Surrogate-model predictions

Formula & Theory & Remark & Work of separation W$_{sep}$ [J/m²] \\
\hline
fcc Pt(100)/anti-ThCr2Si2-type Gd$_2$BiO$_2$(001) & surrogate r2SCAN+rVV10 & - & 4.2 \\
fcc Pt(110)/cubic Ar(100) & surrogate r2SCAN+rVV10 & this method failed a lab check: work of separation & 0.2 \\